{"compound": "AlAs0.25P0.75/In0.125Al0.625Ga0.25P grown on In0.3125Ga0.6875P(001)", "method": "ML-HSE06+SOC", "remark": "this method failed a lab check", "conduction band offset E_c(second layer) − E_c(first layer) [eV]": 0.15}
{"compound": "In0.375Al0.625P/In0.4375Al0.5625As0.375P0.625 on In0.25Ga0.75As(001)", "method": "ML-HSE06+SOC", "remark": "this method failed a lab check", "conduction band offset E_c(second layer) − E_c(first layer) [eV]": 0.19}
{"compound": "Al0.375Ga0.625As/In0.5Al0.3125Ga0.1875As on GaAs(001)", "method": "ML-HSE06+SOC", "remark": "this method failed a lab check", "conduction band offset E_c(second layer) − E_c(first layer) [eV]": -0.40}
{"compound": "AlAs0.0625P0.0625Sb0.875/In0.125Ga0.875Sb grown on InP(110)", "method": "ML-HSE06+SOC", "remark": "this method failed a lab check", "conduction band offset E_c(second layer) − E_c(first layer) [eV]": -0.08}
{"compound": "In0.5625Ga0.4375P/AlAs0.75P0.25 on GaAs(001)", "method": "ML-HSE06+SOC", "remark": "this method failed a lab check", "conduction band offset E_c(second layer) − E_c(first layer) [eV]": -0.10}
{"compound": "In0.4375Ga0.5625Sb/In0.5Al0.3125Ga0.1875As grown on GaSb(001)", "method": "ML-HSE06+SOC", "remark": "this method failed a lab check", "conduction band offset E_c(second layer) − E_c(first layer) [eV]": -0.41}
{"compound": "gallium phosphide/Si0.59375Ge0.40625 grown on GaP(001)", "method": "ML-HSE06+SOC", "remark": "this method failed a lab check", "conduction band offset E_c(second layer) − E_c(first layer) [eV]": -0.38}
{"compound": "gallium arsenide/Al0.25Ga0.75As grown on In0.1875Al0.6875Ga0.125P(110)", "method": "ML-HSE06+SOC", "remark": "this method failed a lab check", "conduction band offset E_c(second layer) − E_c(first layer) [eV]": 0.05}
{"compound": "AlAs0.1875P0.8125/Al0.3125Ga0.6875As grown on GaAs(001)", "method": "ML-HSE06+SOC", "remark": "this method failed a lab check", "conduction band offset E_c(second layer) − E_c(first layer) [eV]": 0.52}
{"compound": "Zn0.4375Cd0.5625Se/In0.1875Al0.8125As grown on GaAs(001)", "method": "ML-HSE06+SOC", "remark": "this method failed a lab check", "conduction band offset E_c(second layer) − E_c(first layer) [eV]": 0.67}
{"compound": "In0.3125Al0.6875N/gallium nitride grown on Al0.125Ga0.875N(0001)", "method": "ML-HSE06+SOC", "remark": "this method failed a lab check", "conduction band offset E_c(second layer) − E_c(first layer) [eV]": 0.22}
{"compound": "Zn0.1875Cd0.8125Se/GaAs0.0625Sb0.9375 on Zn0.125Cd0.875Se(001)", "method": "ML-HSE06+SOC", "remark": "this method failed a lab check", "conduction band offset E_c(second layer) − E_c(first layer) [eV]": 0.57}
{"compound": "In0.0625Al0.9375P/AlAs0.3125P0.6875 grown on Al0.5Ga0.5P(001)", "method": "ML-HSE06+SOC", "remark": "this method failed a lab check", "conduction band offset E_c(second layer) − E_c(first layer) [eV]": -0.01}
{"compound": "In0.1875Al0.625Ga0.1875As/AlAs on GaAs(001)", "method": "ML-HSE06+SOC", "remark": "this method failed a lab check", "conduction band offset E_c(second layer) − E_c(first layer) [eV]": -0.17}
{"compound": "In0.125Al0.625Ga0.25N/In0.375Al0.625N grown on Mg0.25Zn0.75O(0001)", "method": "ML-HSE06+SOC", "remark": "this method failed a lab check", "conduction band offset E_c(second layer) − E_c(first layer) [eV]": -0.67}
{"compound": "In0.0625Al0.625Ga0.3125As/Al0.1875Ga0.8125P grown on GaAs(001)", "method": "ML-HSE06+SOC", "remark": "this method failed a lab check", "conduction band offset E_c(second layer) − E_c(first layer) [eV]": -0.30}
{"compound": "magnesium selenide/Al0.0625Ga0.9375Sb grown on InP(001)", "method": "ML-HSE06+SOC", "remark": "this method failed a lab check", "conduction band offset E_c(second layer) − E_c(first layer) [eV]": -0.08}
{"compound": "Al0.0625Ga0.9375As0.25P0.75/zinc selenide grown on GaAs(001)", "method": "ML-HSE06+SOC", "remark": "this method failed a lab check", "conduction band offset E_c(second layer) − E_c(first layer) [eV]": -0.07}
{"compound": "InAs0.3125P0.6875/In0.375Ga0.625As0.9375P0.0625 grown on AlSb(001)", "method": "ML-HSE06+SOC", "remark": "this method failed a lab check", "conduction band offset E_c(second layer) − E_c(first layer) [eV]": -0.23}
{"compound": "aluminum antimonide/In0.9375Ga0.0625As0.6875P0.3125 grown on InAs(001)", "method": "ML-HSE06+SOC", "remark": "this method failed a lab check", "conduction band offset E_c(second layer) − E_c(first layer) [eV]": -1.24}
{"compound": "GaAs0.3125P0.6875/AlAs0.5625P0.4375 grown on GaAs(001)", "method": "ML-HSE06+SOC", "remark": "this method failed a lab check", "conduction band offset E_c(second layer) − E_c(first layer) [eV]": -0.29}
{"compound": "GaAs0.875P0.125/Al0.25Ga0.75As0.375P0.625 grown on GaAs(001)", "method": "ML-HSE06+SOC", "remark": "this method failed a lab check", "conduction band offset E_c(second layer) − E_c(first layer) [eV]": 0.09}
{"compound": "In0.5Al0.5Sb/In0.625Al0.375Sb grown on AlSb(001)", "method": "ML-HSE06+SOC", "remark": "this method failed a lab check", "conduction band offset E_c(second layer) − E_c(first layer) [eV]": -0.13}
{"compound": "GaAs0.4375P0.5625/Ge0.875Sn0.125 grown on In0.125Al0.875As(001)", "method": "ML-HSE06+SOC", "remark": "this method failed a lab check", "conduction band offset E_c(second layer) − E_c(first layer) [eV]": -0.34}